To the reader: each result here is what a machine-learned model estimates the named functional would give, not a calculation or measurement. Some random noise has been added.

The ML-r2SCAN result for the dopant segregation energy (positive if the dopant prefers the semiconductor interior to every interface site) of one H atom in an interstitial position at the SiGe(001) face beneath a layer of amorphous Hf0.7Al0.3O1.59N0.18 (remark: an idealized interface; a learned potential made the glass) is -1.4 eV.
Our ML-r2SCAN estimate of the relaxed film-substrate work of separation for a layer of Zn(0001) on a substrate of C-ended tungsten carbide-type WC(0001) with O at an areal density of 3.9 nm^-2 sandwiched between them (remark: not checked against measurements) is 2.73 J/m².
Evaluating the interstitial trapping energy for the defect in germanium made by adding interstitial H to a vacancy whose nearest neighbours include two In (remark: all defects neutral) with ML-HSE06 gives 1.8 eV.
Method: ML-r2SCAN+rVV10; property: relaxed separation energy per unit area; structure: Ag(111) on anti-rutile-type Ti2N(101) with 9.7 Cl atoms per square nanometre trapped beneath the film (remark: this method has passed no lab check, and failed one on pairs that react); value: about 0.70 J/m2.
